Calculated results with some random noise added

formula & symmetry & system & functional & remark & result \\
\hline
silicon (Si) & - & oxygen–zinc complex (O$_{\mathrm{i}}$–Zn$_{\mathrm{Si}}$) & approximate DFT-HSE06 & - & binding energy E$_b$ (positive if bound) for neutral defects 1.1 eV \\
monoclinic IGZO (InGaZnO$_4$) & P2/m & zinc–hafnium complex (Zn$_{\mathrm{Ga}}$–Hf$_{\mathrm{In}}$), ordered alloy phase & approximate DFT-HSE06 & - & binding energy E$_b$ (positive if bound) for Hf$_{\mathrm{In}}^{1+}$ + Zn$_{\mathrm{Ga}}^{1-}$ ⇌ (Hf$_{\mathrm{In}}$-Zn$_{\mathrm{Ga}}$)$^{0}$ 0.47 eV \\
rhombohedral yttrium oxyfluoride (YOF) & R-3m & interstitial carbon (C$_{\mathrm{i}}$) diffusion, rhombohedral, q=-2 & approximate DFT-HSE06 & At the highest saddle the closed shell isn't the lowest electronic state & energy barrier for migration within the (0 0 1) plane 2.34 eV \\
monoclinic ordered Hf$_{0.5}$Zr$_{0.5}$O$_2$ & Pc & tungsten–magnesium complex (W$_{\mathrm{Hf}}$–Mg$_{\mathrm{Hf}}$), ordered alloy phase & approximate DFT-HSE06 & - & binding energy E$_b$ (positive if bound) for Mg$_{\mathrm{Hf}}^{2-}$ + W$_{\mathrm{Hf}}^{0}$ ⇌ (Mg$_{\mathrm{Hf}}$-W$_{\mathrm{Hf}}$)$^{2-}$ 0.27 eV \\